These calculated values have been blurred a little, so none is exact.

With exchange and correlation described by approximate HSE06 hybrid DFT, the E_seg (relative to bulk In0.5Al0.5As) for tin substituted for aluminum or indium at the interface between In0.5Al0.5As and the InP(001) substrate (1.43 x 10^14 cm^-2) is -0.02 eV.
Checked the approximate r2SCAN+rVV10 work of separation per unit area for chalcopyrite-type CuPN2(101)/chalcopyrite CuAlTe2(001) and got 1.7 J/m2.
Applied to a S-for-O substitution complexed with Cu in an interstitial position in monoclinic hafnium oxide (P21/c) (remark: a level of S_O–Cu_i may be missing), approximate HSE06 hybrid DFT gives the binding energy of the complex (energy cost of separating the pair) for (S_O-Cu_i)[2+] from S_O[0] + Cu_i[2+] as 0.09 eV.
Using approximate r2SCAN (VASP, relaxed), we find that the E_seg (bulk → site) for the a-Ti0.33(Si,Ge)0.67/Si0.5Ge0.5 interface with As replacing Ge at site 1 of the amorphous film (1 Ti and 4 Ge neighbours, sample 2) is about -0.99 eV.
Going by approximate HSE06 hybrid DFT, the migration barrier in all three dimensions for In diffusing interstitially in zinc selenide (1+ charge state) should be 0.2 eV.
Approximate r2SCAN meta-GGA predicts the solute segregation energy at the strongest trapping site for Zn in the Rh matrix (T = 450 K) to be about -0.44 eV.
We consider Pt diffusing interstitially in zircon-type hafnium silicate (2+ charge state), for which the approximate r2SCAN meta-GGA energy barrier for migration along [0 0 1] is about 1.4 eV.
The approximate HSE06 hybrid DFT prediction for the metastable double donor level (2+/+) above Ev of a Mg-for-Ti substitution complexed with an O-site vacancy in rutile (titanium dioxide) (remark: sensitive to the host's soft mode; the host may rearrange around Mg_Ti–v_O(+2)) is 1.4 eV.
